The room-temperature ML-estimated elastic constant C12 in Ni3Te3Ge4 is 49 GPa.